* Hg0.25Zn0.4375Mg0.3125S0.0625Se0.5625Te0.375/In0.625Al0.375P heterojunction on a (110) Cd0.125Mg0.875Se substrate: ML-HSE06+SOC (remark: this method failed a lab check) conduction band offset ΔE_c (positive if lower in the first layer) 0.26 eV
* glassy Y0.62Hf0.38O1.69: ML-r2SCAN+rVV10 (remark: a learned potential made the glass) elastic modulus 125 GPa